{"compound": "GeCa5O12", "space_group": "C2/m, No. 12", "method": "ML-r2SCAN+U+rVV10 and HSE06", "ε∞": 3.2}
{"compound": "non-crystalline Li0.62Mg0.38O0.69", "method": "ML-r2SCAN+rVV10", "remark": "a learned potential made the glass", "mass density [g/cc]": 2.5}